None of the values below was calculated or measured; each is a machine-learned estimate of what the named method would yield. Some random noise has been added.

Entry for the Mo(Ga)-P(Ga) complex in beta-Ga2O3: ML-estimated HSE06 E_bind (neutral defects, isolated defects minus complex) = -0.7 eV.
If you need the binding energy (isolated defects minus complex) for neutral defects for the (In_Zn–Fᵢ) defect complex in zinc-blende ZnTe, ML-estimated HSE06 gives 2.6 eV.
For the silver(111)-on-Ta-terminated tantalum nitride (0001) (ε-TaN structure) interface carrying manganese impurities at 3.2e14 cm⁻² (remark: this method has passed no lab check, and failed one on pairs that react), the relaxed work of separation at the ML-estimated r2SCAN+rVV10 level of theory is 3.1 J m-2.
The binding energy (positive if they attract) (between neutral defects) that ML-estimated HSE06 assigns to Br on O's site next to Sc on Ge's site in rutile GeO2 (P42/mnm) is 3.4 eV.
What does ML-estimated HSE06 give for the neutral-interstitial binding energy of an extra cobalt atom between lattice sites bound to the Be3V cluster in diamond-cubic Ge? 1.7 eV.
We report the ML-estimated r2SCAN+rVV10 relaxed film-substrate work of separation for the cobalt(0001)/indium oxide (01-12) (corundum structure) junction incorporating an amount of nitrogen equivalent to 1/4 ML (remark: this method failed a lab check: a work of adhesion's change between two substrates) as 1.4 J m-2.
With ML-estimated r2SCAN, the best-site segregation energy (interface minus semiconductor interior) for a single chlorine interstitial at the interface between Pt3Si and SiGe(110) (remark: an idealized interface) is -3.8 eV.
For dimolybdenum carbide (111) (ζ-Fe2N type) coated with ruthenium aluminide (110), with 8.2e14 atoms/cm² of hydrogen at the boundary (remark: this method has passed no lab check, and failed one on pairs that react), the ML-estimated r2SCAN+rVV10 work of separation after relaxation is about 2.85 J m-2.
Density functional theory with ML-estimated HSE06 puts the binding energy (positive if they attract) (between neutral defects) for a Co–Co defect pair (Co_Ge–Co_i) in zincblende Si0.5Ge0.5 (ordered alloy) at 1.56 eV.
In ML-estimated HSE06, the interstitial-to-cluster binding energy associated with the complex formed when an interstitial hafnium atom joins the vacancy-centred Al4V cluster in Ge (remark: all defects neutral) is 1.97 eV.
The pair binding energy (positive if bound) for neutral pair from neutral constituents obtained with ML-estimated HSE06 for the Au_i–Al_Ge complex in zincblende SiGe (F-43m, an ordered alloy) is 0.8 eV.
Going by ML-estimated r2SCAN, the segregation energy (dopant energy at the best interface site minus that inside the semiconductor) for the Ni3Sn4/silicon(001) heterointerface hosting interstitial fluorine (remark: an idealized interface) should be -1.74 eV.
The film-substrate work of separation (including relaxation, with the impurity remaining on the surface where it is more stable) obtained with ML-estimated r2SCAN for the tin(100)/niobium carbide (001) (rock salt type) junction incorporating 6.4 atoms/nm² of carbon (remark: not checked against measurements) is about 1.1 J m-2.
[ML-estimated r2SCAN] The segregation energy (energy change on moving the dopant from inside the semiconductor to its most stable interface site) for an interstitial titanium atom at the buried interface of zinc-covered silicon(110) (remark: an idealized interface) is -1.8 eV.
